Properties predicted by machine learning (not first-principles results)

[ML-HSE] tetragonal K₅Nb(CN)₈ (#82), potassium vacancy (V_K) (remark: further charges may be stable): E(+1/0) - E_VBM = 0.25 eV
[ML-HSE] orthorhombic CuMgVO₄ (#63), zinc-on-copper substitution (Zn_Cu) (remark: further charges may be stable): E(+1/0) - E_VBM = 1.34 eV
[ML-HSE] orthorhombic Sr₂GeSe₄ (#25), germanium vacancy (V_Ge) (remark: further charges may be stable): E(+1/0) - E_VBM = 1.21 eV
[ML-r2SCAN with HSE06 band edges] tetragonal SrUO₄ (strontium uranate) (#88), oxygen self-interstitial (Oᵢ) (remark: further charges may be stable): E(+1/0) - E_VBM = 1.01 eV
[ML-HSE] ZnGa2GeN4 (I-42m), Al on Zn's site (remark: further charges may be stable): E(+1/0) - E_VBM = 3.02 eV
[ML-HSE] tetragonal Al₉In₃H₁₆C₂₀N₂₄ (#137), nitrogen-on-aluminum antisite (N_Al) (remark: further charges may be stable): E(+1/0) - E_VBM = 0.84 eV
[ML-DD-RSH-CAM] MoSeS (P-3m1), interstitial H (remark: further charges may be stable): E(+1/0) - E_VBM = 0.87 eV
[ML-r2SCAN with HSE06 band edges] tetragonal CaTi₄O₉ (#85), chlorine-on-oxygen substitution (Cl_O) (remark: further charges may be stable): E(+1/0) - E_VBM = 3.71 eV
[ML-DD-RSH-CAM] monoclinic PtN₂S₂ (#12), fluorine-on-nitrogen substitution (F_N) (remark: further charges may be stable): E(+1/0) - E_VBM = 0.83 eV
[ML-HSE] monoclinic Cs₃TlIn₂I₆ (#12), iodine vacancy (V_I) (remark: further charges may be stable): E(+1/0) - E_VBM = 2.01 eV
[ML-r2SCAN with HSE06 band edges] AgHg2GaS4 (I-42m), Sr on Ag's site (remark: further charges may be stable): E(+1/0) - E_VBM = 1.17 eV
[ML-r2SCAN with HSE06 band edges] triclinic Mg₂Y₂S₅ (#2), sulfur self-interstitial (Sᵢ) (remark: further charges may be stable): E(+1/0) - E_VBM = 0.57 eV
[ML-r2SCAN+rVV10 with HSE06 band edges] orthorhombic SnRu₂Se₄ (#29), chromium-on-tin substitution (Cr_Sn) (remark: further charges may be stable): E(+1/0) - E_VBM = 0.24 eV
[ML-DD-RSH-CAM] orthorhombic Ti₃O₃N₂ (#63), interstitial hydrogen (Hᵢ) (remark: further charges may be stable): E(+1/0) - E_VBM = 2.95 eV
[ML-DD-RSH-CAM] zircon-type holmium arsenate, tellurium-on-arsenic substitution (Te_As) (remark: further charges may be stable; 4f levels left out): E(+1/0) - E_VBM = 5.39 eV
[ML-HSE] TiS3 (P21/m), F on S's site (remark: further charges may be stable): E(+1/0) - E_VBM = 0.99 eV
[ML-r2SCAN with HSE06 band edges] SrY2O4 (Cmcm), C on O's site (remark: further charges may be stable): E(+1/0) - E_VBM = 2.44 eV
[ML-r2SCAN with HSE06 band edges] cubic Ra₃MoO₆ (#225), vanadium-on-radium substitution (remark: further charges may be stable): E(+1/0) - E_VBM = 2.91 eV
[ML-DD-RSH-CAM] GaSe (P-6m2), Te on Se's site (remark: further charges may be stable): E(+1/0) - E_VBM = 0.01 eV
[ML-r2SCAN with HSE06 band edges] tetragonal Sr₂YMnO₅ (#129), oxygen self-interstitial (Oᵢ) (remark: further charges may be stable): E(+1/0) - E_VBM = 0.40 eV
[ML-HSE] LaP7 (P21/c), P vacancy (remark: further charges may be stable): E(+1/0) - E_VBM = 0.81 eV
[ML-r2SCAN+rVV10 with HSE06 band edges] orthorhombic Sc₂TeSe₂ (#71), zirconium-on-scandium substitution (Zr_Sc) (remark: further charges may be stable): E(+1/0) - E_VBM = 1.20 eV
[ML-r2SCAN with HSE06 band edges] tetragonal SiS₂ (silicon disulfide) (#122), phosphorus-on-silicon substitution (P_Si) (remark: further charges may be stable): E(+1/0) - E_VBM = 2.73 eV
[ML-HSE] Lu2WO6 (P2/c), N on O's site (remark: further charges may be stable): E(+1/0) - E_VBM = 1.94 eV